Hf21Ge21Sb13Te45 glass (at.%) by ML-r²SCAN (remark: a learned potential made the glass) → zero-frequency dielectric constant 25
Ge17Si19Te24S40 glass (at.%) by ML-r²SCAN (remark: a learned potential made the glass) → zero-frequency dielectric constant 9
amorphous Sn59Si41 oxide by ML-r²SCAN (remark: a learned potential made the glass) → zero-frequency dielectric constant 9
(SiO2)0.742(Al2O3)0.189(P2O5)0.069 glass by ML-r²SCAN (remark: a learned potential made the glass) → zero-frequency dielectric constant 4.5
(ZnO)0.601(Na2O)0.273(Ga2O3)0.126 glass by ML-r²SCAN (remark: a learned potential made the glass) → zero-frequency dielectric constant 10
Ge37Te49Se14 glass (at.%) by ML-r²SCAN (remark: a learned potential made the glass) → zero-frequency dielectric constant 23
Hf0.78La0.22O1.238N0.435 glass by ML-r²SCAN (remark: a learned potential made the glass) → zero-frequency dielectric constant 23
amorphous Al54Nb19B16Si11 oxynitride with 31% N by ML-r²SCAN (remark: a learned potential made the glass) → zero-frequency dielectric constant 11
(SiO2)0.718(Ta2O5)0.105(TiO2)0.177 glass by ML-r²SCAN (remark: a learned potential made the glass) → zero-frequency dielectric constant 6.8
amorphous Zn71Mg23Sn6 oxide by ML-r²SCAN (remark: a learned potential made the glass) → zero-frequency dielectric constant 12
amorphous Ge43Se30Te27 by ML-r²SCAN (remark: a learned potential made the glass) → zero-frequency dielectric constant 22
(ZrO2)0.574(WO3)0.4(La2O3)0.026 glass by ML-r²SCAN (remark: a learned potential made the glass) → zero-frequency dielectric constant 17
amorphous Ge41Sn5Se21Si33 by ML-r²SCAN (remark: a learned potential made the glass) → zero-frequency dielectric constant 19
(In2O3)0.923(MgO)0.077 glass by ML-r²SCAN (remark: a learned potential made the glass) → zero-frequency dielectric constant 16
(SnO2)0.63(Ga2O3)0.235(SrO)0.136 glass by ML-r²SCAN (remark: a learned potential made the glass) → zero-frequency dielectric constant 13
Mg28Sb24Se48 glass (at.%) by ML-r²SCAN (remark: a learned potential made the glass) → zero-frequency dielectric constant 19